About these data: all values are estimated by a machine-learned model of the named method and are neither calculated nor measured. Some random noise has been added.

Based on ML-predicted r2SCAN, the dopant segregation energy for an interstitial Ti atom placed at the Pb-on-Si(001) interface (remark: an idealized interface) is estimated at about -0.9 eV.
If ML-predicted r2SCAN is used for the Pt2Ge (Fe2P type)/Si(111) heterointerface hosting a single Zn interstitial (remark: an idealized interface), the resulting interfacial segregation energy is -2.2 eV.
Based on ML-predicted r2SCAN, the interface segregation energy for Mg on Si(001) with an extra Mo atom between lattice sites at the interface (remark: an idealized interface) is estimated at -1.8 eV.
The ML-predicted r2SCAN value of the interface segregation energy (referenced to the dopant inside the semiconductor, negative if the best interface site attracts it) for the Au interstitial at the interface that Si(110) forms with Pd (remark: an idealized interface) is about -3.59 eV.
The segregation energy per atom (most stable interface position minus a position inside the semiconductor) that ML-predicted r2SCAN assigns to Sn on Si(110) with Ag at an interstitial site at the interface (remark: an idealized interface) is -2.2 eV.
The ML-predicted r2SCAN data give the segregation energy per atom (most stable interface position minus a position inside the semiconductor) for the amorphous Hf0.9Si0.1O1.45N0.36/SiGe(001) interface with S occupying one Si site (remark: an idealized interface; a learned potential made the glass) as -1.10 eV.
For a single Cr interstitial at the interface that Si(111) forms with In (remark: an idealized interface), the ML-predicted r2SCAN bulk-to-interface segregation energy is -0.49 eV.
Note that the ML-predicted r2SCAN segregation energy (dopant energy at the best interface site minus that inside the semiconductor) for interstitial Mo in the interfacial region of Zr5Ge3 (Mn5Si3 type)/Si(001) (remark: an idealized interface) is -3.1 eV.
Within ML-predicted r2SCAN, the bulk-to-interface segregation energy for one Al atom in place of a host Si atom at the SiGe(001) face beneath a layer of Ru2Si (remark: an idealized interface) comes to -1.0 eV.
Entry for interstitial H at the interface of ZrVSi on Si(001) (remark: an idealized interface): ML-predicted r2SCAN segregation energy = -1.5 eV.
We report the ML-predicted r2SCAN interface segregation energy for substitutional C placed at the Sc-on-SiGe(001) interface (remark: an idealized interface) as -1.3 eV.
